Task: estimate the ML-HSE06 hybrid DFT result for non-crystalline Si29.1La6.8O55.1N9 (remark: a learned potential made the glass).
Answer: predicted bandgap with tail states 4.83 eV

Q: What does ML-r2SCAN meta-GGA give for non-crystalline Si31.1La6.8O40.9N21.1 (remark: a learned potential made the glass)?
A: The predicted bandgap with tail states is 3.34 eV.

Task: estimate the ML-HSE06 hybrid DFT result for amorphous Te10Ge90 (remark: a learned potential made the glass).
Answer: predicted band gap excluding tail states 1.45 eV

Q: What does ML-r2SCAN meta-GGA give for amorphous Si93La7 oxide (remark: a learned potential made the glass)?
A: The predicted bandgap with tail states is 4.86 eV.

Q: What does ML-HSE06 hybrid DFT give for non-crystalline Si15.5Al12Y11.2O52.8N8.6 (remark: a learned potential made the glass)?
A: The predicted bandgap with tail states is 4.74 eV.

Q: What does ML-HSE06 hybrid DFT give for amorphous Ge21Si14As5Te60 (remark: a learned potential made the glass)?
A: The predicted band gap excluding tail states is 1.41 eV.

Q: What does ML-r2SCAN meta-GGA give for non-crystalline Sc/Sr-doped SiO2 (9 cation % Sc and 6 cation % Sr) (remark: a learned potential made the glass)?
A: The predicted bandgap with tail states is 4.55 eV.

Q: What does ML-r2SCAN+D3 give for non-crystalline germanium-arsenic-sulfur (15 at.% Ge, 24 at.% As and 61 at.% S) (remark: a learned potential made the glass)?
A: The predicted band gap excluding tail states is 2.28 eV.

Q: What does ML-r2SCAN+D3 give for amorphous Sb18Ge14Ga14Te54 (remark: a learned potential made the glass)?
A: The predicted band gap excluding tail states is 1.07 eV.

Q: What does ML-HSE06 hybrid DFT give for non-crystalline Y-Si-Ti-O (cation ratio Y:Si:Ti = 41:33:26) (remark: a learned potential made the glass)?
A: The predicted bandgap with tail states is 4.63 eV.

Q: What does ML-r2SCAN+D3 give for non-crystalline germanium-arsenic-selenium (38 at.% Ge, 18 at.% As and 44 at.% Se) (remark: a learned potential made the glass)?
A: The predicted band gap excluding tail states is 1.41 eV.

Q: What does ML-HSE06 hybrid DFT give for amorphous Ge50Ga6Si41Se3 (remark: a learned potential made the glass)?
A: The predicted band gap excluding tail states is 1.81 eV.